1. BaTiO3/K0.5Ag0.5NbO3 on NaNbS3(001): an ML model of a dielectric-dependent hybrid with spin–orbit coupling (remark: this method failed a lab check) band offset CBM(second layer) − CBM(first layer) -0.52 eV
2. MgSe3Si (space group P-31m), at 300 K: ML-r²SCAN+rVV10 κL (isotopically pure) 6.0 W/(m·K)
3. monoclinic CuAl (001) on RuGa3P4 (100) (I-42m): ML-r²SCAN+rVV10 with HSE06 band edges (remark: this method failed a lab check) Schottky barrier height for electrons 0.83 eV
4. Au6CdIn3 (space group P21/m), (103) face: ML-DFT (r2SCAN) work function Φ 4.47 eV